Crystal  Symmetry  System  Theory  Remark  Result
amorphous SiO2/HfO2 with an oxide layer of 75% Eu and 25% U  -  -  ML-DFT (r2SCAN)  a learned potential made the glass; this method failed a lab check; the HfO2 is largely crystalline  threshold shift -0.30 V
LaSiYO5  P31, trigonal  -  ML-DFT (r2SCAN)  -  mean lattice thermal conductivity with one isotope of each element at 300 K by the Boltzmann equation in r2SCAN 2.2 W/(m K)
monoclinic Ag$_4$MoO$_9$  #14  -  ML-DFT (PBEsol)  -  shear modulus 24 GPa
CsIn4As3S2  P-4m2  -  ML-r2SCAN+rVV10  -  mean lattice thermal conductivity with one isotope of each element at 300 K by the Boltzmann equation in r2SCAN 2.9 W/(m K)
hexagonal La$_3$MoAs$_5$  #176  -  ML-DFT (r2SCAN)  -  bulk modulus 71 GPa
tetragonal CuMg$_2$GaSe$_4$(102) surface  #121  -  ML-r2SCAN+rVV10  -  surface energy 0.6 J/m²
orthorhombic Co$_4$Si$_3$C  #36  migration of the carbon vacancy, path: the easiest  ML-r2SCAN on a learned potential's paths  -  migration barrier 2.2 eV
Pnma GeS(100) on F-43m InP(110)  -  -  ML-r2SCAN+rVV10 with HSE06 band edges  -  valence offset (film less substrate) 0.3 eV
Mg3Si6Ge5H6O14  I-42d  -  ML-DFT (r2SCAN)  -  predicted band gap 3.4 eV
BiTlMoO6  P-31c  (0001) surface  ML-DFT (r2SCAN)  -  surface energy 0.3 J/m²
non-crystalline As$_{36}$Sb$_{36}$Te$_{28}$ (at.%)  -  -  ML-r2SCAN+rVV10  a learned potential made the glass  Young's modulus 26 GPa
film of Pm$\bar{3}$m SrHg (111) on Fm$\bar{3}$m ScSb (100)  -  -  ML-r2SCAN+rVV10  this method failed a lab check  work of separation 1.1 J/m²
non-crystalline Al$_2$O$_3$–B$_2$O$_3$–Li$_2$O (74 mol% Al$_2$O$_3$, 20 mol% B$_2$O$_3$, 6 mol% Li$_2$O)  -  -  ML-DFT (r2SCAN)  a learned potential made the glass  static dielectric constant 7.4
tetragonal silver orthogermanate (Ag$_4$GeO$_4$)  #86  neutral oxygen vacancy, in the oxygen-rich limit  ML-hybrid DFT (HSE06)  -  formation energy 2.3 eV
rhombohedral Ba$_2$SrMg$_9$  #166  -  ML-DFT (r2SCAN)  -  resistivity at 300 K 42 μΩ cm
non-crystalline La$_2$O$_3$–Y$_2$O$_3$–TiO$_2$ (38.1 mol% La$_2$O$_3$, 31.4 mol% Y$_2$O$_3$, 30.5 mol% TiO$_2$)  -  -  ML-r2SCAN+rVV10  a learned potential made the glass  density 5.5 g/cm³